Estimated by a model fitted to DFT

Task: estimate the ML-predicted r2SCAN+rVV10 result for tetragonal TmOI(001) grown on cubic CdTe(110).
Answer: interfacial work of separation 0.18 J m⁻²